## cobalt platinum germanide Co5Pt4Ge (space group P4/m, No. 83)
ML-r²SCAN results
average volume per atom: 13.2 Å³/atom